Estimated by a model fitted to DFT

ML-predicted HSE06 gives N$_{i}$-Sn$_{Hf}$ in monoclinic hafnia a binding energy (positive if they attract) (Sn_Hf(0) + N_i(-1) → Sn_Hf–N_i(-1)) of 0.22 eV.

ML-HSE06 gives Cu$_{i}$-B$_{C}$ in 4H-silicon carbide a binding energy (positive if they attract) (B_C(0) + Cu_i(+1) → B_C–Cu_i(+1)) of 0.86 eV.